Estimates from a network trained on simulations for real and hypothetical materials (not calculations)

crystalline HfNbC2/a-Al2O3, interfacial oxygen 4.5 nm⁻² by ML-r²SCAN (remark: a learned potential made the glass; this method failed a lab check) => EWF 3.82 eV
largely disordered AlZr/a-ZrO2 by ML-r²SCAN (remark: a learned potential made the glass; this method failed a lab check) => EWF 3.66 eV
largely disordered AgPt/a-ZrO2 by ML-r²SCAN (remark: a learned potential made the glass; this method failed a lab check) => EWF 4.67 eV
crystalline Zr3CdN4/a-HfO2, interfacial oxygen 7 nm⁻² by ML-r²SCAN (remark: a learned potential made the glass; this method failed a lab check) => EWF 4.57 eV
crystalline PtZrN2/a-SiO2 by ML-r²SCAN (remark: a learned potential made the glass; this method failed a lab check) => EWF 4.24 eV
Mo3Si/a-HfO2, interfacial oxygen 4.5 nm⁻² by ML-r²SCAN (remark: a learned potential made the glass; this method failed a lab check) => EWF 4.39 eV
crystalline ZrW on amorphous SiO2 by ML-r²SCAN (remark: a learned potential made the glass; this method failed a lab check) => EWF 3.72 eV
crystalline RuTc/a-HfO2 by ML-r²SCAN (remark: a learned potential made the glass; this method failed a lab check) => EWF 4.36 eV
Sc3Au/a-Al2O3 by ML-r²SCAN (remark: a learned potential made the glass; this method failed a lab check) => EWF 3.46 eV
Ta3Tl/a-HfO2 by ML-r²SCAN (remark: a learned potential made the glass; this method failed a lab check) => EWF 3.86 eV
Re3Ti/a-ZrO2 by ML-r²SCAN (remark: a learned potential made the glass; this method failed a lab check) => EWF 4.01 eV
crystalline Pd3Nb/a-Al2O3, interfacial oxygen 4.5 nm⁻² by ML-r²SCAN (remark: a learned potential made the glass; this method failed a lab check) => EWF 5.19 eV
crystalline Sb3Ir/a-HfSiO4 by ML-r²SCAN (remark: a learned potential made the glass; this method failed a lab check) => EWF 4.87 eV
largely disordered PtTi/a-Al2O3, interfacial oxygen 4.5 nm⁻² by ML-r²SCAN (remark: a learned potential made the glass; this method failed a lab check) => EWF 4.40 eV
Pt3Si/a-Al2O3, interfacial oxygen 4.5 nm⁻² by ML-r²SCAN (remark: a learned potential made the glass; this method failed a lab check) => EWF 5.81 eV
Sr3Hf/a-HfSiO4 by ML-r²SCAN (remark: a learned potential made the glass; this method failed a lab check) => EWF 3.64 eV